Values estimated by a neural network (not first-principles results)

1. BaCu2Se2 (Pnma): ML-r2SCAN+rVV10 (remark: without LO-TO splitting) highest Γ-point phonon frequency 200 cm^-1
2. triclinic K$_{6}$Ca$_{3}$CdRh$_{3}$O$_{17}$ (P$\bar{1}$): ML-r2SCAN+rVV10 (remark: without LO-TO splitting) highest Γ-point phonon frequency 740 cm^-1
3. orthorhombic CrVO$_{4}$ (Cmcm): ML-PBEsol+U (remark: without LO-TO splitting) highest Γ-point phonon frequency 931 cm^-1
4. orthorhombic K$_{4}$NaLi$_{3}$O$_{4}$ (Cmc2$_{1}$): ML-r²SCAN (remark: without LO-TO splitting) highest Γ-point phonon frequency 582 cm^-1
5. monoclinic ZnTiO$_{3}$ (C2/m): ML-r2SCANh (remark: without LO-TO splitting) highest Γ-point phonon frequency 791 cm^-1
6. orthorhombic RhZnAs (Pmn2$_{1}$): ML-r²SCAN (remark: without LO-TO splitting) highest Γ-point phonon frequency 265 cm^-1
7. cubic Mg$_{3}$Ni$_{2}$Hf$_{18}$ (Fd$\bar{3}$m): ML-r²SCAN (remark: without LO-TO splitting) highest Γ-point phonon frequency 225 cm^-1
8. cubic CsRbKBi (F$\bar{4}$3m): ML-r2SCAN+rVV10 (remark: without LO-TO splitting) highest Γ-point phonon frequency 105 cm^-1
9. triclinic Rb$_{3}$TcIr$_{2}$S$_{4}$F$_{10}$ (P1): ML-r²SCAN (remark: without LO-TO splitting) highest Γ-point phonon frequency 677 cm^-1
10. Sr3Co12PbO16 (Cmmm): ML-r²SCAN (remark: without LO-TO splitting) highest Γ-point phonon frequency 648 cm^-1
11. Cu(NO3)2 (I41/a): ML-r2SCAN+U (remark: without LO-TO splitting) highest Γ-point phonon frequency 1560 cm^-1
12. tetragonal SrLaAlTiO$_{6}$ (P4mm): ML-r²SCAN (remark: without LO-TO splitting) highest Γ-point phonon frequency 789 cm^-1
13. trigonal Ca$_{3}$ZnSb$_{2}$O$_{9}$ (P$\bar{3}$m1): ML-r²SCAN (remark: without LO-TO splitting) highest Γ-point phonon frequency 797 cm^-1
14. rhombohedral Ba$_{3}$Ta$_{2}$O$_{8}$ (R$\bar{3}$m): ML-r²SCAN (remark: without LO-TO splitting) highest Γ-point phonon frequency 868 cm^-1
15. monoclinic NaTi$_{2}$(SeO$_{4}$)$_{2}$(OH)$_{2}$ (C2/m): ML-r²SCAN (remark: without LO-TO splitting) highest Γ-point phonon frequency 3681 cm^-1
16. triclinic Ba(OH)Pu·4H$_{2}$O (P$\bar{1}$): ML-r2SCAN+rVV10 (remark: without LO-TO splitting) highest Γ-point phonon frequency 3594 cm^-1